Properties predicted by machine learning for real and hypothetical materials (not first-principles results)

When tetragonal Sr2CoCuN (P4/mmm) is calculated with ML-r2SCAN meta-GGA, the visible light transmittance of a 10 nm film is 37.1 %. We ran ML-r2SCAN+U and HSE06 on monoclinic Fe3NbO8 (C2/m) and found that its band strength A of the most intense IR absorption is 3879 km/mol. We ran ML-r2SCAN meta-GGA on trigonal Sm2O2Se (P-3m1) and found that its Fröhlich coupling constant α for holes is 1.95. We ran ML-r2SCAN+rVV10 on BaMoO4 (I41/a) and found that its cohesive energy is 6.13 eV per atom.